# Output of a DFT surrogate for known or invented materials

Crystal & Symmetry & Case & Functional & Remark & Result \\
\hline
SnUHf2O9 & P21/c & - & ML-r²SCAN & - & predicted VBM–CBM gap 2.12 eV \\
monoclinic BaMnP₂O₈ & C2/m, No. 12 & - & ML-r²SCAN+U & - & hole effective mass 3.21 mₑ \\
tetragonal Cr₂WO₆ (chromium tungsten oxide) & P4₂/mnm, No. 136 & (110) slab & ML-r²SCAN & - & DFT-r2SCAN adsorption energy of atomic hydrogen -1.18 eV \\
monoclinic K₄HNb₅O₁₅ & Pm, No. 6 & - & ML-r²SCANh & - & ε∞ 4.40 \\
Ti₁₉.₅Hf₈.₅Ta₄.₆O₆₇.₄ glass & - & - & ML-r²SCAN+rVV10 & a learned potential made the glass & Young modulus 124 GPa \\
PrN (100) (Fm3̄m) covered by Cu₃Sn (001) (Pmmn) & - & - & ML-r²SCAN+rVV10 & this method failed a lab check & work of separation (WoS) 1.29 J m⁻² \\
rhombohedral scandium orthoborate (ScBO₃) & R3̄c, No. 167 & - & ML-r²SCAN, quasi-harmonic to first order & - & mean linear thermal expansion coefficient at room temperature from r2SCAN 4.9 ×10⁻⁶ K⁻¹ \\
Nb₁₁.₇Ti₈.₇W₄.₇Ta₄.₁O₇₀.₈ glass & - & - & ML-r²SCAN with HSE06's shift & a learned potential made the glass; this method failed a lab check & predicted Eg (Tauc) 4.07 eV \\
tetragonal Hf₂Co₂Rh intermetallic & P4/mbm, No. 127 & - & ML-r²SCAN & - & heat of formation -0.44 eV per atom \\
monoclinic strontium scandate (SrSc₂O₄) & P2₁/c, No. 14 & - & ML-GW (G0W0 from r²SCAN) & - & predicted VBM–CBM gap 6.26 eV \\
Ca2MgBi9O21 & I-4 & - & ML-r²SCAN & - & predicted VBM–CBM gap 0.00 eV \\
triclinic ordered Si₆.₇₅Sn₂.₂₅H₇O & P1̄, No. 2 & - & ML-r²SCAN+rVV10 & - & hole effective mass 1.29 mₑ \\
triclinic GaLiKCsSb₂ & P1̄, No. 2 & - & ML-r²SCAN & - & compression modulus 17.0 GPa \\
In0.6875Ga0.3125Sb/InSb on In0.3125Ga0.6875Sb(001) & - & - & ML-HSE06+SOC & this method failed a lab check & conduction-band edge of InSb above that of In₀.₆₈₇₅Ga₀.₃₁₂₅Sb 0.06 eV \\
cubic Zr₃CdN (zirconium cadmium nitride) & Pm3̄m, No. 221 & (111) slab & ML-r²SCAN & - & electron work function 4.36 eV \\
triclinic SnHfRb₂Cs₆O₈ & P1, No. 1 & - & ML-r²SCANh & - & static dielectric constant ε0 10.0 \\
TaB₂ (101̄2) (P6/mmm) covered by Ru₅Si₃ (110) (Pbam) & - & - & ML-r²SCAN+rVV10 & this method failed a lab check & work of separation (WoS) 4.88 J m⁻² \\
PtBi/N-terminated diamond (001) Schottky contact & - & - & ML-r²SCAN with HSE06 band edges & this method failed a lab check & n-type SBH 3.33 eV \\
scheelite-type calcium selenate & - & fluorine dopant on an oxygen site (F_O) & ML-DD-RSH-CAM & further charges may be stable & trap level Et − Ev (+/0) 4.06 eV \\
rhombohedral Tm₂SrK₇B₁₅O₃₀ & R32, No. 155 & - & ML-r²SCAN & - & me* 0.63 mₑ \\
barium-gallium-silicon-tellurium-sulfur glass (18 at.% Ba, 6 at.% Ga, 16 at.% Si, 11 at.% Te and 49 at.% S) & - & - & an ML model of a learned potential & - & ρ 3.59 g/cc \\
GeSe monolayer supported on TiS₂ & - & - & ML-r²SCAN+rVV10 with HSE06 band edges & this method failed a lab check & n-type SBH 1.83 eV \\
cubic Ga₁₂Al₃BiP₁₆ (gallium aluminum bismuth phosphide) & I4̄3m, No. 217 & - & ML-r²SCAN & - & r2SCAN-BTE orientationally averaged lattice thermal conductivity at room temperature in the isotopically pure limit 18.2 W m-1 K-1 \\
monoclinic YbSc₂P₂Pd₂ & P2₁/m, No. 11 & (102) slab & ML-r²SCAN & - & CO adsorption energy using the regularized-restored SCAN (r²SCAN) functional -1.48 eV \\
NiSi2 on Cd2SeTe(110) & - & - & ML-r²SCAN & - & interface energy 1.03 J m⁻² \\
gallium-germanium-selenium glass (7 at.% Ga, 13 at.% Ge and 80 at.% Se) & - & - & ML-r²SCAN+D3 & a learned potential made the glass & per-atom formation energy -0.13 eV per atom \\
TiPd4P2 & P42/mnm & (101) surface & ML-r²SCAN & - & electron work function 4.58 eV \\
Ba4PtTi2O10 & Cmce & N on O's site & ML-HSE06 & further charges may be stable & trap level Et − Ev (0/-) 1.69 eV \\
Ba4Hf3Se10 & I4/mmm & (110) surface, from the bulk band edges & ML-r²SCAN+rVV10 & - & E_vac − E_VBM 5.48 eV \\
Fm-3m BaS(100) on Pm-3m LaMg(110) & - & - & ML-r²SCAN+rVV10 & this method failed a lab check & work of separation (WoS) 0.81 J m⁻² \\
monolayer phosphorene on RuO2(110) & - & - & ML-r²SCAN+rVV10 & - & energy per unit area to separate the interface into unrelaxed slabs 2.14 J m⁻² \\
tetragonal Si₇W₈ & P4₂/mnm, No. 136 & (210) slab & ML-r²SCAN & - & surface energy γ 2.30 J m⁻² \\